These calculated values have been blurred a little, so none is exact

- hexagonal La₂O₃, Ge incorporated on the La sublattice paired with a vacancy on the La sublattice: approximate DFT-HSE06 (remark: the host may rearrange around Ge_La–v_La(0); Ge_La–v_La can rearrange into a lower defect; the host may rearrange around v_La(-1)) binding energy for Ge_La• + V_La′ → (Ge_La-V_La)× (energy cost of separating the pair) 0.55 eV
- monoclinic HfO₂ in P2₁/c, La incorporated on the Hf sublattice paired with Mg incorporated on the Hf sublattice: approximate DFT-HSE06 (remark: the host may rearrange around La_Hf–Mg_Hf(0)) binding energy for La_Hf× + Mg_Hf× → (La_Hf-Mg_Hf)× (energy cost of separating the pair) 0.55 eV
- Si, substitutional N atom paired with the C interstitial: approximate DFT-HSE06 binding energy for N_Si× + Cᵢ× → (N_Si-Cᵢ)× (energy cost of separating the pair) 2.8 eV
- 4H-SiC in P6₃mc, F interstitial paired with the O interstitial: approximate DFT-HSE06 binding energy for Fᵢ′ + Oᵢ× → (Fᵢ-Oᵢ)′ (energy cost of separating the pair) 1.3 eV
- ZnGaInO₄ in P2/m, Si incorporated on the Ga sublattice paired with a vacancy on the In sublattice, an ordered alloy: approximate DFT-HSE06 (remark: Si_Ga–v_In(0) can rearrange into a lower defect; Si_Ga–v_In can rearrange into a lower defect; the host may rearrange around v_In(0)) binding energy for neutral defects (energy cost of separating the pair) 2.28 eV
- wurtzite GaN in P63mc, P on N's site next to interstitial Li: approximate DFT-HSE06 binding energy for EF at midgap (energy cost of separating the pair) -0.3 eV
- m-ZrO₂, Ga incorporated on the Zr sublattice paired with Ge incorporated on the Zr sublattice: approximate DFT-HSE06 binding energy for Ga_Zr′ + Ge_Zr′′ → (Ga_Zr-Ge_Zr)′′′ (energy cost of separating the pair) 0.02 eV
- GaAs, S incorporated on the As sublattice paired with a vacancy on the As sublattice: approximate DFT-HSE06 (remark: the host may rearrange around S_As–v_As(0); S_As–v_As can rearrange into a lower defect; v_As can rearrange into a lower defect) binding energy for S_As• + V_As′ → (S_As-V_As)× (energy cost of separating the pair) 0.44 eV
- beta-Si₃N₄ in P6₃/m, O incorporated on the N sublattice paired with a Si antisite on the N site: approximate DFT-HSE06 binding energy for EF at midgap (energy cost of separating the pair) -0.15 eV
- θ-Al₂O₃ in C2/m, F incorporated on the O sublattice paired with the H interstitial: approximate DFT-HSE06 binding energy for EF at midgap (energy cost of separating the pair) -0.58 eV
- sinoite (Si₂N₂O), P incorporated on the Si sublattice paired with the H interstitial: approximate DFT-HSE06 binding energy for P_Si• + Hᵢ′ → (P_Si-Hᵢ)× (energy cost of separating the pair) 1.14 eV
- alpha-quartz GeO2 in P3121, Y on Ge's site next to interstitial H: approximate DFT-HSE06 (remark: Y_Ge can rearrange into a lower defect) binding energy for neutral defects (energy cost of separating the pair) 5.14 eV
- tetragonal rutile SnO₂, Nb incorporated on the Sn sublattice paired with a vacancy on the Sn sublattice: approximate DFT-HSE06 (remark: Nb_Sn–v_Sn can rearrange into a lower defect; v_Sn(-4) may not be converged; v_Sn can rearrange into a lower defect) binding energy for Nb_Sn• + V_Sn′′′′ → (Nb_Sn-V_Sn)′′′ (energy cost of separating the pair) 3.3 eV
- α-quartz SiO₂ in P3₂21, Ge incorporated on the Si sublattice paired with S incorporated on the O sublattice: approximate DFT-HSE06 (remark: the host may rearrange around Ge_Si–S_O(-2)) binding energy for Ge_Si′ + S_O× + e⁻ → (Ge_Si-S_O)′′ (energy cost of separating the pair) 1.78 eV
- beta-Ga₂O₃ in C2/m, Al incorporated on the Ga sublattice paired with C incorporated on the O sublattice: approximate DFT-HSE06 binding energy for neutral defects (energy cost of separating the pair) -0.65 eV
- romarchite (SnO), H interstitial paired with the H interstitial: approximate DFT-HSE06 binding energy for Hᵢ• + Hᵢ• + 2 e⁻ → (Hᵢ-Hᵢ)× (energy cost of separating the pair) 1.44 eV
- 2H-MoS₂, F incorporated on the S sublattice paired with Se incorporated on the S sublattice: approximate DFT-HSE06 (remark: F_S–Se_S(-1) has its parts in two layers) binding energy for EF at the CBM (energy cost of separating the pair) 0.27 eV
- C in Fd3̄m, substitutional O atom paired with a substitutional S atom: approximate DFT-HSE06 binding energy for O_C× + S_C• → (O_C-S_C)• (energy cost of separating the pair) 3.99 eV
- wurtzite BeO in P6₃mc, F incorporated on the O sublattice paired with a vacancy on the O sublattice: approximate DFT-HSE06 (remark: F_O–v_O(-2) has rearranged away from the named sites) binding energy for F_O′ + V_O′ → (F_O-V_O)′′ (energy cost of separating the pair) 1.17 eV
- ordered Hf₀.₅Zr₀.₅O₂ in Pc, C incorporated on the O sublattice paired with Si incorporated on the Hf sublattice, an ordered alloy: approximate DFT-HSE06 binding energy for C_O• + Si_Hf× → (C_O-Si_Hf)• (energy cost of separating the pair) 1.82 eV
- CaF₂ in Fm3̄m, H interstitial paired with the H interstitial: approximate DFT-HSE06 binding energy for Hᵢ′ + Hᵢ• → (Hᵢ-Hᵢ)× (energy cost of separating the pair) 3.98 eV
- antiferrodistortive TiSrO₃, Al incorporated on the Ti sublattice paired with a vacancy on the Sr sublattice: approximate DFT-HSE06 (remark: sensitive to the host's soft mode; the perfect host can distort, which the reference lacks) binding energy for Al_Ti′ + V_Sr′′ → (Al_Ti-V_Sr)′′′ (energy cost of separating the pair) 0.08 eV
- ZnO, N incorporated on the O sublattice paired with N incorporated on the O sublattice: approximate DFT-HSE06 binding energy for neutral defects (energy cost of separating the pair) 0.02 eV
- bixbyite In₂O₃, Mo incorporated on the In sublattice paired with Zr incorporated on the In sublattice: approximate DFT-HSE06 binding energy for Mo_In••• + Zr_In• → (Mo_In-Zr_In)•••• (energy cost of separating the pair) -0.36 eV